| crystal | symmetry | theory | static electronic birefringence |
|---|---|---|---|
| C16H11N4O3Ru | P-1 | ML-r2SCAN+rVV10 shifted to the HSE06 gap | 0.41 |